formula & space group & case & theory & remark & result \\
\hline
ScAl$_{2}$As$_{3}$ & P$\bar{4}$m2 & - & ML-r²SCAN & - & formation energy -0.71 eV/atom \\
IrNi/amorphous Al$_{2}$O$_{3}$ & - & - & ML-r²SCAN & a learned potential made the glass; this method failed a lab check & effective work function 4.65 eV \\
Ba$_{4}$ZnSeO$_{7}$ & R3m & - & ML-r²SCAN & - & mean lattice thermal conductivity with one isotope of each element at 300 K by the Boltzmann equation in r2SCAN 1.19 W/(m K) \\
Al$_{0.25}$Ga$_{0.75}$As$_{0.0625}$Sb$_{0.9375}$/InAs interface, (001) orientation, at the in-plane lattice constant of ZnTe & - & - & ML-HSE06 + SOC & this method failed a lab check & electron barrier from the first layer into the second -1.07 eV \\
CsBr3 & P-1 & - & ML-r2SCAN+U+rVV10 & - & formation energy -1.05 eV/atom \\
Cd (10$\bar{1}$0)/single-layer BiOI & - & - & ML-r2SCAN+rVV10 with HSE06 band edges & this method failed a lab check & electron barrier -0.42 eV \\
TiVSnC & P6$_{3}$mc & - & ML-r²SCAN & - & formation energy -0.59 eV/atom \\
GaF$_{3}$ (01$\bar{1}$2) [R$\bar{3}$c] covered by TbAs (100) [Fm$\bar{3}$m] & - & - & ML-r2SCAN+rVV10 with HSE06 band edges & this method failed a lab check; 4f levels left out & electron barrier 0.79 eV \\
TaAg & Pnma & (110) surface plane & ML-r²SCAN & - & surface energy 1.62 J/m2 \\
a-Si–Ti–O–N (31.8 at.% Si, 2.4 at.% Ti, 60.5 at.% O and 5.3 at.% N) & - & - & ML-r²SCAN & a learned potential made the glass & formation energy -2.75 eV/atom \\
Ba$_{2}$NaSb & P6$_{3}$/mmc & - & ML-HSE06 & - & predicted band gap 0.00 eV \\
Ba2InSbS5 & Cmc21 & - & ML-HSE06 & - & electronic permittivity 6.33 \\
YSc$_{2}$Sb$_{3}$Mo$_{3}$O$_{21}$ & P$\bar{3}$m1 & - & ML-r2SCAN+rVV10 & - & formation energy -2.37 eV/atom \\
Cu$_{3}$TaTe$_{3}$S & R3m & - & ML-r2SCAN and r2SCAN+rVV10 & - & static dielectric constant 8.2 \\
ZrS$_{3}$ (001) [P2$_{1}$/m] covered by PtCoO$_{2}$ (01$\bar{1}$2) [R$\bar{3}$m] & - & - & ML-r2SCAN+rVV10 with HSE06 band edges & this method failed a lab check & electron barrier 0.25 eV \\
CdIn$_{2}$GeP$_{4}$ & I$\bar{4}$ & - & ML-HSE06 & - & predicted band gap 1.45 eV \\
ZrSiSe/single-layer HfS$_{2}$ & - & - & ML-r2SCAN+rVV10 with HSE06 band edges & this method failed a lab check & electron barrier 0.29 eV \\
Hf$_{4}$SiC$_{2}$S & P$\bar{6}$m2 & (20$\bar{2}$1) surface plane & an ML model of the study of adsorption in HSE06+D4 (starting from r2SCAN+rVV10's structures) & - & adsorption energy of O by HSE06+D4 -2.48 eV \\
GaAl4P5 & Imm2 & Zr on Al's site & ML-HSE06 & further charges may be stable & transition level above valence band (+1/0) 1.61 eV \\
Al$_{2}$TeSe$_{2}$ & I4$_{1}$md & Te-site N & ML-r2SCAN+rVV10 with HSE06 band edges & further charges may be stable & transition level above valence band (0/-1) 0.80 eV \\
CdSnAsP & I2$_{1}$2$_{1}$2$_{1}$ & P vacancy defect & ML-HSE06 & further charges may be stable & transition level above valence band (0/-1) 0.55 eV \\
Sr$_{4}$AlIO$_{4}$F$_{8}$ & P6$_{3}$ & - & ML-r²SCAN & - & predicted band gap 4.53 eV \\
La$_{2}$Mg$_{2}$S & P$\bar{3}$m1 & neutral S vacancy defect, S-rich regime & ML-r²SCAN & - & formation energy 4.90 eV \\
SrCa$_{2}$P$_{2}$ & P$\bar{3}$m1 & (10$\bar{1}$3) surface plane, from the bulk band edges & ML-HSE06 & - & ionization potential 3.71 eV \\